Estimates for ideal, clean interfaces

| Crystal | Method | Remark | Work of separation W_sep [J m-2] |
|---|---|---|---|
| V₂GaC(0001)/Li(110) interface | surrogate r²SCAN+rVV10 | - | 2.23 |
| La(001) on OsO2(110) (rutile structure) | surrogate r²SCAN+rVV10 | this method has passed no lab check, and failed one on pairs that react | 4.59 |
| YSb(100)/RbLaS₂(10-14) interface | surrogate r²SCAN+rVV10 | this method failed a lab check: work of separation | 1 |
| Fm-3m Co2MnSi(111) on P63/mmc PtSn(10-11) | surrogate r²SCAN+rVV10 | - | 3.6 |
| ScRh₃(100)/Ca₄Sb₂O(001) interface | surrogate r²SCAN+rVV10 | this method failed a lab check: work of separation | 1.91 |
| Li(100)/Ti₂N(210) interface | surrogate r²SCAN+rVV10 | - | 1.63 |
| Im-3m K(110) on P63/mcm Ti5Si3(10-10) | surrogate r²SCAN+rVV10 | - | 1.12 |
| P63/mmc Ti3SiC2(0001) on Pna21 ZnSiN2(010) | surrogate r²SCAN+rVV10 | this method failed a lab check: work of separation | 3.81 |
| CaAgP(10-10)/CdAs₂(100) interface | surrogate r²SCAN+rVV10 | - | 1.31 |
| Bi₂S₃(100)/KZnF₃(110) interface | surrogate r²SCAN+rVV10 | - | 0.48 |
| BaCu₂O₂(001)/Ba₂OTe(001) interface | surrogate r²SCAN+rVV10 | - | 0.78 |
| P63/mmc Ti2GaN(10-10) on P63/mmc Zr2InN(0001) | surrogate r²SCAN+rVV10 | - | 2.04 |
| I4/mmm TiH2(101) on Im-3m Ta(111) | surrogate r²SCAN+rVV10 | - | 2.99 |
| TiB₂(0001)/Cs(110) interface | surrogate r²SCAN+rVV10 | - | 1.35 |
| Ni(111) on Ca-ended CaZrO3(010) (orthorhombic perovskite structure) | surrogate r²SCAN+rVV10 | this method failed a lab check: a work of adhesion's change between two substrates | 1.42 |
| CuAu(101) on HfC(001) (rock salt structure) | surrogate r²SCAN+rVV10 | this method has passed no lab check, and failed one on pairs that react | 2.13 |
| SmRh(111)/SrMg₂Bi₂(0001) interface | surrogate r²SCAN+rVV10 | this method failed a lab check: work of separation | 2.11 |
| Li(100)/BaBr₂(100) interface | surrogate r²SCAN+rVV10 | this method failed a lab check: work of separation | 0.42 |
| ScPt(110)/Ni₃Se₂(10-11) interface | surrogate r²SCAN+rVV10 | - | 1.88 |
| Ccce AuSn4(010) on R-3m LiCoO2(10-14) | surrogate r²SCAN+rVV10 | this method failed a lab check: work of separation | 0.88 |
| SnO₂(101)/KLaTe₂(01-12) interface | surrogate r²SCAN+rVV10 | - | 1.37 |
| Pt(111)/VNi₃(001) interface | surrogate r²SCAN+rVV10 | - | 5.84 |
| Im-3m V(100) on Fm-3m LiH(100) | surrogate r²SCAN+rVV10 | this method failed a lab check: work of separation | 0.83 |
| LaZn(100)/Li₃As(0001) interface | surrogate r²SCAN+rVV10 | this method failed a lab check: work of separation | 1.09 |
| Co₂MnSi(110)/TiO(20-1) interface | surrogate r²SCAN+rVV10 | - | 2.9 |
| CrB₄(100)/Cu(110) interface | surrogate r²SCAN+rVV10 | - | 3.78 |
| Mo(110)/orthorhombic CsPbBr₃(010) interface | surrogate r²SCAN+rVV10 | this method failed a lab check: work of separation | 1.45 |
| C2/m Nb6C5(11-1) on R-3m Ti5Al2C3(0001) | surrogate r²SCAN+rVV10 | - | 3.96 |